README: all listed values are machine-learned estimates of what the stated method would give and should not be cited as calculations or measurements. Some random noise has been added.

Turning to the a-Tm0.7Al0.3O0.91N0.39/SiGe3 (001) heterointerface hosting Ga on the Si sublattice (remark: an idealized interface; a learned potential made the glass), the surrogate r²SCAN interfacial dopant segregation energy amounts to -0.1 eV.
The table lists the surrogate r²SCAN minimum segregation energy (interface minus semiconductor interior, at the most favourable site) for Na at an interstitial site at the plane of contact between Er5Si3 and Si (001) (remark: an idealized interface) as -2.0 eV.
For the segregation energy (energy change on moving the dopant from inside the semiconductor to its most stable interface site) for O at an interstitial site located at the Si (001)/NbS boundary (remark: an idealized interface), the surrogate r²SCAN value is -0.7 eV.
The short answer is that the surrogate r²SCAN segregation energy for the ZrGe2/Si (001) interface with N at a site normally held by Si (remark: an idealized interface) is -1.54 eV.
The dopant segregation energy (positive if the dopant prefers the semiconductor interior to every interface site) that surrogate r²SCAN assigns to an interstitial Pt atom at the buried interface of GdSi2-covered Si (001) (remark: an idealized interface) is about -3.46 eV.
Result for the La2Ni3/Ge (110) heterointerface hosting a single Al interstitial (remark: an idealized interface), surrogate r²SCAN level, bulk-to-interface transfer energy (dopant energy at the best interface site minus that in the semiconductor): -2.8 eV.
For interstitial Nb at the interface of a-Zr0.8Sc0.2O1.9 on Ge (001) (remark: an idealized interface; a learned potential made the glass), the energy of segregation (dopant at the optimal interface site minus dopant in the semiconductor) expected from surrogate r²SCAN is about -3.6 eV.
Property: interface segregation energy (referenced to the dopant inside the semiconductor, negative if the best interface site attracts it); system: Nb at an interstitial site at an interface site in the Mo3Si (A15)/Ge (110) stack (remark: an idealized interface); surrogate r²SCAN value: about -3.1 eV.
